Values estimated by a neural network for known or invented materials (not simulated directly)

crystal, symmetry, system, theory, CO adsorption energy (HSE06) [eV]
ordered Hf0.25Ti0.75C, "Cmmm, no. 65", (151)-oriented surface, an ML model of the study of adsorption in HSE06 (starting from r²SCAN's structures), -1.37